Neural-network predictions:

With ML-r²SCAN, we obtain for VPd2 on BeTe(001) an interfacial energy per unit area (γ_int) of 0.72 J/m2. Calculations on amorphous Si74La26 oxynitride with 47% N with ML-r²SCAN+rVV10 (remark: a learned potential made the glass) yield a formation energy of -2.26 eV/atom.